Values estimated by a neural network for known or invented materials (not calculations)

ML-r2SCAN meta-GGA predicts that a-HfO2 with a Mo3Cd overlayer (remark: a learned potential made the glass; this method failed a lab check) has an effective work function of 3.8 eV. ML-r2SCAN+rVV10 predicts that non-crystalline Si17.6La7.9Nb5.2Al3.8O65.6 (remark: a learned potential made the glass) has a formation energy of -3.2 eV/atom. ML-r2SCAN with HSE06 band edges predicts that the Ta2AlC/InAlP2(001) interface (remark: this method failed a lab check) has an electron barrier of 0.9 eV. ML-HSE06 hybrid DFT gives orthorhombic MgSnF4 (110) (space group Cmc21) (from the bulk band edges) an ionization energy of 7.2 eV. ML-r2SCAN+rVV10 gives tetragonal Th3Ti2W6C4O6 (space group P41) a bulk modulus of 229 GPa. ML-r2SCAN meta-GGA predicts that rhombohedral RhTi4N3 (space group R-3m) has a plasma frequency of 3.9 eV. ML-HSE06 hybrid DFT predicts that cubic Cr4Te6W2O25 (space group Ia-3) has a predicted band gap of 3.3 eV. ML-r2SCAN meta-GGA gives monoclinic CaB2TeO6 (space group C2/c) an electron effective mass of 2.2 electron masses.